ML estimates for real and hypothetical materials (not simulated directly)

crystal	symmetry	functional	remark	maximum zone-center phonon frequency (no LO-TO splitting) [cm-1]
monoclinic YGeVS4	#11	ML-r²SCAN+U+rVV10	without LO-TO splitting	382